crystal & symmetry & method & density-of-states mass m$_d$* for holes [m0] \\
\hline
BaRa$_2$TiVS$_{14}$ & P4mm, tetragonal & ML-r2SCAN & 3.59 \\
FeSnH$_5$PtN$_2$F$_8$ & P2$_1$/c, monoclinic & ML-r2SCAN+rVV10 & 8.1 \\
K2TlGa3F12 & R-3m & ML-r2SCAN & 16.5 \\
GdBiO$_3$ & R$\bar{3}$, rhombohedral & ML-r2SCAN & 4.9 \\